Estimates, from a fitted model

Columns: ML-estimated ε_0; ML-estimated atomic volume Ω [Å³/atom]
manganese nickel oxide Mn0.98Ni0.02O 20 10.99
MgP2H14C4N2S10 5.5 14.81
cerium oxide CeO3 19 13.18
Li2.85Na0.15TaB0.076O4.115 16 9.70
lead zirconium titanium oxide PbZr0.19Ti0.81O3 130 13.13
Cs2CaCr2O8 8 18.08
CeSi3N5 12 11.52
CaGd2TiNb2O11 32 12.48
CuMoS4 10 20.8
dysprosium lanthanum zirconium oxide Dy1.82La0.18Zr2O7 33 13.26
strontium tantalum niobium oxide Sr5Ta3.4Nb0.6O15 34 13.38
potassium titanium selenide KTi2Se5 21 25.0
strontium lanthanum niobium oxide Sr2LaNbO6 33 14.84
silver potassium molybdenum oxide AgKMo3O10 12 14.52
Ba2YbTa0.06Nb0.94Ce0.018O6.036 34 14.73
orthorhombic strontium niobium indium oxide Sr4NbInO8 (Cmmm) 22 14.60